compound, symmetry, method, remark, result
SrCaCo2As8O24, "P-1, No. 2", ML-r2SCAN+U, -, predicted band gap 2.75 eV
amorphous Sn72Se19S9, -, ML-r2SCAN meta-GGA, a learned potential made the glass, static dielectric constant 30.8